Estimated by a model fitted to DFT

α-Al2O3 (R-3c, no. 167), nearest-neighbor K_Al–Te_O pair
functional: surrogate HSE
E_bind (neutral pair from neutral constituents, positive if bound): 3.67 eV

HfSiO4 (I41/amd), K on Si's site next to Sc on Hf's site
functional: surrogate HSE
remark: shallow levels aren't counted
E(0/-) - E_VBM: 1.75 eV

HfZrO4 (Pc), Ta on Hf's site next to interstitial Cr, an ordered alloy
functional: ML-predicted HSE
remark: shallow levels aren't counted
E(5+/4+) - E_VBM: 1.21 eV

quartz-type GeO2, nearest-neighbor Li_Ge–Cu_i pair
functional: surrogate HSE
E_bind (Li_Ge^{×} + Cu_i^{•} ⇌ (Li_Ge-Cu_i)^{•}, positive if bound): 2.91 eV

ZB InP, nearest-neighbor P_In–Cu_i pair
functional: estimated HSE
E_bind (Fermi energy at mid-gap, positive if bound): 0 eV

3C-SiC (F-43m), Pt on C's site next to Zr on C's site
functional: ML-HSE
E_bind (Pt_C′ + Zr_C^{×} ⇌ (Pt_C-Zr_C)′, positive if bound): 0.83 eV

cubic Y2O3 (Ia-3, no. 206), nearest-neighbor In_Y–V_Y pair
functional: ML-predicted HSE
E_bind (In_Y^{×} + V_Y^{•} ⇌ (In_Y-V_Y)^{•}, positive if bound): 0.55 eV

hexagonal La2O3 (P-3m1), C on La's site next to Lu on La's site
functional: surrogate HSE
E_bind (C_La′′′ + Lu_La^{×} ⇌ (C_La-Lu_La)′′′, positive if bound): 0.36 eV

HfO2 (Pca21, no. 29), nearest-neighbor V_Hf–V_Hf pair
functional: ML-predicted HSE
E_bind (V_Hf′′′′ + V_Hf′′′′ ⇌ (V_Hf-V_Hf)′′′′′′′′, positive if bound): -1.44 eV

ceria (CeO2), nearest-neighbor Cd_Ce–F_i pair
functional: surrogate HSE
remark: shallow levels aren't counted
E_CBM - E(-/3-): 2.07 eV

β-Ga2O3 (C2/m), Te on O's site next to a vacancy of Ga
functional: surrogate HSE
E_bind (Te_O^{••} + V_Ga^{•} ⇌ (Te_O-V_Ga)^{•••}, positive if bound): 6.81 eV

h-BN (P63/mmc), interstitial B next to interstitial Na
functional: surrogate HSE
remark: shallow levels aren't counted
E(+/0) - E_VBM: 2.62 eV

InGaZnO4 (P2/m, no. 10), nearest-neighbor Lu_Ga–Re_Ga pair, ordered mixed crystal
functional: surrogate HSE
E_bind (Lu_Ga^{×} + Re_Ga^{••••} ⇌ (Lu_Ga-Re_Ga)^{••••}, positive if bound): 0.06 eV

rhombohedral LaAlO3 (R-3c, no. 167), nearest-neighbor Li_La–Nb_Al pair
functional: ML-HSE
remark: shallow levels aren't counted
E(0/-) - E_VBM: 4.11 eV

B4 ZnO, nearest-neighbor Cl_O–Si_Zn pair
functional: ML-estimated HSE
E_bind (neutral pair from neutral constituents, positive if bound): -1.72 eV

sinoite (Si2N2O), nearest-neighbor As_O–Ta_Si pair
functional: ML-predicted HSE
remark: shallow levels aren't counted
E(0/-) - E_VBM: 5.11 eV